ML estimates for possibly hypothetical materials.

ML-r²SCAN run on Rh₃PtSi₄ (Pm) finished: reflectance (650 nm) = 43.4 %